Q: What does ML-r²SCAN+rVV10 with HSE06 band edges give for P6_222 chromium disilicide (10-10) contacted by Fm-3m lutetium monosulfide (100) (remark: this method failed a lab check)?
A: The n-type barrier height is 1.15 eV.